Surrogate-model predictions

Within ML-estimated r2SCAN+rVV10, LiPd (10$\bar{1}$0) (P$\bar{6}$m2) deposited on GaAs (100) (F$\bar{4}$3m) (remark: this method failed a lab check: work of separation) is found to have a work of separation per unit area of 2.18 J m-2. Within ML-estimated r2SCAN+rVV10, YB$_{12}$ (100) (Fm$\bar{3}$m) deposited on LaCuO$_{3}$ (11$\bar{2}$0) (R$\bar{3}$c) is found to have a work of separation per unit area of 3.19 J m-2. Within ML-estimated r2SCAN+rVV10, In (101) in contact with Sn-terminated CaSnO$_{3}$ (010) (remark: this method failed a lab check: a work of adhesion's change between two substrates) is found to have an interface separation energy of 1.13 J m-2. Within ML-estimated r2SCAN+rVV10, Sb$_{2}$Te (0001) (P$\bar{3}$m1) deposited on ScS (100) (Fm$\bar{3}$m) is found to have a work of separation per unit area of 0.67 J m-2. Li(110) on SrO-ended SrTiO3(001) (cubic perovskite structure) was studied in ML-estimated r2SCAN+rVV10 (remark: this method failed a lab check: a work of adhesion's change between two substrates), where its interface separation energy equals 0.92 J m-2. Fe$_{2}$B (101) (I4/mcm) deposited on HgCdO$_{2}$ (11$\bar{1}$) (C2/m) was studied in ML-estimated r2SCAN+rVV10 (remark: this method failed a lab check: work of separation), where its work of separation per unit area equals 1.9 J m-2. Co$_{2}$FeAl (111) (Fm$\bar{3}$m) deposited on ZnS (111)B (F$\bar{4}$3m) was studied in ML-estimated r2SCAN+rVV10 (remark: this method failed a lab check: work of separation), where its work of separation per unit area equals 2.1 J m-2. Within ML-estimated r2SCAN+rVV10, Cu$_{3}$Sn (021) (Pmmn) deposited on Sn (110) (I4$_{1}$/amd) is found to have a work of separation per unit area of 1.52 J m-2. Within ML-estimated r2SCAN+rVV10, Pnma LaYO3(100) on Fddd SrN6(011) is found to have a work of separation per unit area of 1.08 J m-2. Fd-3m LiZn(111) on Fm-3m Ca(111) was studied in ML-estimated r2SCAN+rVV10, where its work of separation per unit area equals 1.04 J m-2. Within ML-estimated r2SCAN+rVV10, Ta (110) (Im$\bar{3}$m) deposited on Ca$_{3}$GeO (121) (Imma) (remark: this method failed a lab check: work of separation) is found to have a work of separation per unit area of 1.19 J m-2. Within ML-estimated r2SCAN+rVV10, a film of I41/a strontium molybdate (112) on I222 Ag2BaSnSe4 (001) is found to have a work of separation per unit area of 0.72 J m-2.